Learned estimates of DFT results for possibly hypothetical materials (not simulated directly):

When hexagonal BN(0001) with a trigonal Pr2O2S(0001) overlayer is calculated with ML-r2SCAN+rVV10 (remark: this method failed a lab check), the interfacial work of separation is 0.4 J/m^2. We ran ML-r2SCAN+rVV10 on tetragonal Ca4As2O(001) with a C15 MgCu2(110) overlayer (remark: this method failed a lab check) and found that its interfacial work of separation is 1.3 J/m^2. When P21/m Ir4Si5(10-1) on P63/mmc Ru(0001) is calculated with ML-r2SCAN+rVV10 (remark: this method failed a lab check), the interfacial work of separation is 4.1 J/m^2. When Pm-3m SrTl(110) on F-43m AlAs(110) is calculated with ML-r2SCAN+rVV10 (remark: this method failed a lab check), the interfacial work of separation is 1.2 J/m^2. We ran ML-r2SCAN+rVV10 on fcc Al(100) with a hexagonal MoC(10-10) overlayer (remark: this method failed a lab check) and found that its interfacial work of separation is 4.0 J/m^2. When cubic SrS(100) with a bcc Na(110) overlayer is calculated with ML-r2SCAN+rVV10 (remark: this method failed a lab check), the interfacial work of separation is 0.3 J/m^2. We ran ML-r2SCAN+rVV10 on chalcopyrite MgGeP2(001) with a hexagonal Zr(0001) overlayer (remark: this method failed a lab check) and found that its interfacial work of separation is 3.3 J/m^2. We ran ML-r2SCAN+rVV10 on I4/mmm Pt2Si(101) on P63/mmc WS2(0001) (remark: this method failed a lab check) and found that its interfacial work of separation is 0.6 J/m^2. We ran ML-r2SCAN+rVV10 on rhombohedral Sb(0001) with a tetragonal NbAs(101) overlayer, lattice match 2 (remark: this method failed a lab check) and found that its interfacial work of separation is 1.2 J/m^2. When L12 VIr3(100) with a cubic LaPd3(100) overlayer is calculated with ML-r2SCAN+rVV10 (remark: this method failed a lab check), the interfacial work of separation is 4.8 J/m^2. We ran ML-r2SCAN+rVV10 on tetragonal Zr3GeO8(001) with an orthorhombic Ag2BaSnS4(100) overlayer (remark: this method failed a lab check) and found that its interfacial work of separation is 0.7 J/m^2. When F-43m BAs(100) on P21/c MoO2(10-1) is calculated with ML-r2SCAN+rVV10 (remark: this method failed a lab check), the interfacial work of separation is 2.2 J/m^2. When cubic LaTe(100) with a tetragonal LiOH(001) overlayer is calculated with ML-r2SCAN+rVV10 (remark: this method failed a lab check), the interfacial work of separation is 0.4 J/m^2. When rhombohedral LaAlO3(11-20) with a hexagonal Ti5Si3(10-10) overlayer is calculated with ML-r2SCAN+rVV10 (remark: this method failed a lab check), the interfacial work of separation is 2.4 J/m^2. We ran ML-r2SCAN+rVV10 on Fm-3m Li3Sb(100) on P4/nmm Ba2OTe(001) (remark: this method failed a lab check) and found that its interfacial work of separation is 0.6 J/m^2. When fcc Al(111) with a hexagonal BeO(0001)A overlayer is calculated with ML-r2SCAN+rVV10 (remark: this method failed a lab check), the interfacial work of separation is 1.6 J/m^2. When orthorhombic CoGe2(110) with a monoclinic Ta2Te3(20-1) overlayer is calculated with ML-r2SCAN+rVV10 (remark: this method failed a lab check), the interfacial work of separation is 0.8 J/m^2. We ran ML-r2SCAN+rVV10 on MAX-phase Ti2AlN(0001) with an InSe(0001) [P-6m2] overlayer (remark: this method failed a lab check) and found that its interfacial work of separation is 2.6 J/m^2. We ran ML-r2SCAN+rVV10 on SnSe(010) [Cmcm] with a cubic Ni3Ge(100) overlayer (remark: this method failed a lab check) and found that its interfacial work of separation is 2.2 J/m^2. We ran ML-r2SCAN+rVV10 on chalcopyrite AgGaTe2(101) with an orthorhombic Ca2Si(001) overlayer (remark: this method failed a lab check) and found that its interfacial work of separation is 1.3 J/m^2. We ran ML-r2SCAN+rVV10 on fcc Ag(110) with a hexagonal Tc(0001) overlayer, lattice match 2 (remark: this method failed a lab check) and found that its interfacial work of separation is 2.8 J/m^2. We ran ML-r2SCAN+rVV10 on orthorhombic CuTe(001) with a cubic TaC(100) overlayer (remark: this method failed a lab check) and found that its interfacial work of separation is 0.8 J/m^2. When fluorite-type NiSi2(111) with a TaN(10-10) [P-62m] overlayer is calculated with ML-r2SCAN+rVV10 (remark: this method failed a lab check), the interfacial work of separation is 3.3 J/m^2. We ran ML-r2SCAN+rVV10 on tetragonal BaSrTi2O6(100) [perovskite (110)] with a L12 HfIr3(110) overlayer (remark: this method failed a lab check) and found that its interfacial work of separation is 2.2 J/m^2. We ran ML-r2SCAN+rVV10 on rhombohedral Sb2Te3(0001) with an orthorhombic CoB(110) overlayer (remark: this method failed a lab check) and found that its interfacial work of separation is 1.4 J/m^2. When C49 ZrSi2(010) with an orthorhombic ScGe(001) overlayer is calculated with ML-r2SCAN+rVV10 (remark: this method failed a lab check), the interfacial work of separation is 2.6 J/m^2. We ran ML-r2SCAN+rVV10 on R-3m Bi(0001) on I41/a AgTcO4(112) (remark: this method failed a lab check) and found that its interfacial work of separation is 0.5 J/m^2. When tetragonal ZrO2(100) with an orthorhombic Sr3P4(010) overlayer is calculated with ML-r2SCAN+rVV10 (remark: this method failed a lab check), the interfacial work of separation is 1.1 J/m^2. We ran ML-r2SCAN+rVV10 on R-3m GeSb2Te4(0001) on Fd-3m SrPd2(111) (remark: this method failed a lab check) and found that its interfacial work of separation is 1.5 J/m^2. We ran ML-r2SCAN+rVV10 on hexagonal BN(0001) with a rutile IrO2(100) overlayer (remark: this method failed a lab check) and found that its interfacial work of separation is 0.4 J/m^2. When rhombohedral NaInS2(10-14) with a cubic CaS(100) overlayer is calculated with ML-r2SCAN+rVV10 (remark: this method failed a lab check), the interfacial work of separation is 0.8 J/m^2. We ran ML-r2SCAN+rVV10 on tetragonal SnO2(100) with a cubic LiCl(100) overlayer (remark: this method failed a lab check) and found that its interfacial work of separation is 0.4 J/m^2.